Estimates for ideal, clean interfaces

rhombohedral IrF₃(011̄2)/monoclinic ScTaO₄(010) by ML-estimated r2SCAN+rVV10 -> work of separation W_sep 1.68 J/m²
Pm-3m FeNi3(110) on P21/m TaS3(10-1) by ML-estimated r2SCAN+rVV10 -> work of separation W_sep 2.33 J/m²
Sc(0001)–B-terminated W₂B(001) interface by ML-estimated r2SCAN+rVV10 (remark: this method has passed no lab check, and failed one on pairs that react) -> work of separation W_sep 4.21 J/m²
L21 Co₂FeAl(111)/perovskite Ti₃AlC(100) by ML-estimated r2SCAN+rVV10 -> work of separation W_sep 4.04 J/m²